| Crystal | Symmetry | Case | Functional | Remark | Result |
|---|---|---|---|---|---|
| monoclinic Mo2Cr3C2 (molybdenum chromium carbide) | C2/c | (51-1) slab | ML-r2SCAN | - | surface energy γ 2.53 J/m² |
| Al(111) on Hf-ended SrHfO3(101) (orthorhombic perovskite structure) | - | - | ML-r2SCAN+rVV10 | this method failed a lab check | work of separation 1.24 J/m² |
| hexagonal CaRh5 intermetallic | P6/mmm | - | ML-r2SCAN | - | electron-phonon resistivity at 300 K 27.6 μΩ-cm |
| monoclinic MgAl4HfN6 (magnesium aluminum hafnium nitride) | Cm | - | ML-r2SCAN | - | bulk modulus 185 GPa |
| largely disordered CaPt/a-ZrO2 | - | - | ML-r2SCAN | a learned potential made the glass; this method failed a lab check | effective work function 3.54 eV |
| amorphous Ge31In25Se44 | - | - | ML-r2SCAN+rVV10 | a learned potential made the glass | formation energy relative to the pure elements -0.27 eV per atom |
| bilayer NiS2 | - | - | ML-r2SCAN+rVV10 | this method failed a lab check | work of separation 0.448 J/m² |
| non-crystalline Ga41Ge16S43 | - | - | ML-r2SCAN with HSE06's shift | a learned potential made the glass; this method failed a lab check | estimated Tauc gap 1.26 eV |
| amorphous Ge52S29Te19 | - | - | ML-r2SCAN with HSE06's shift | a learned potential made the glass; this method failed a lab check | estimated Tauc gap 0.54 eV |
| calcium hafnate/Bi0.5La0.5ScO3 heterojunction, strained to LaGaO3 (001) | - | - | an ML model of a dielectric-dependent hybrid + spin-orbit coupling | this method failed a lab check | conduction band offset Ec(second layer) − Ec(first layer) -1.63 eV |
| tetragonal V3B2(110) on top of fcc copper(111), fit 2 | - | - | ML-r2SCAN+rVV10 | this method failed a lab check | work of separation 4.06 J/m² |
| amorphous SiO2/HfO2 with an oxide layer of 75% V and 25% Sr | - | - | ML-r2SCAN | a learned potential made the glass; this method failed a lab check; the HfO2 is largely crystalline | threshold-voltage change (ΔVTH) -0.470 V |
| cubic rubidium sulfide (110) with an orthorhombic AgCu2PS4(110) overlayer | - | - | ML-r2SCAN+rVV10 with HSE06 band edges | - | valence band offset Ev(film) − Ev(substrate) -0.06 eV |
| monoclinic Ge3Te5F2 | P21 | - | ML-HSE06+D3 | - | ΔEf -0.59 eV per atom |
| ML bismuth oxychloride supported on niobium(110) | - | - | ML-r2SCAN+rVV10 | - | unrelaxed W_sep 1.04 J/m² |
| cubic Mo3Cd intermetallic | Pm-3m | (221) slab | an ML model of the study of adsorption in HSE06 (starting from r2SCAN+rVV10's structures) | - | CO adsorption energy (HSE06) -2.22 eV |